| compound | space group | theory | G [GPa] |
|---|---|---|---|
| Tl$_{2}$Cs$_{3}$I$_{7}$ | I4/mmm | ML-r²SCAN | 5.0 |
| Mn$_{3}$Bi$_{2}$B$_{2}$Pd$_{3}$Pt$_{2}$O$_{16}$ | P-1 | ML-r²SCAN | 56 |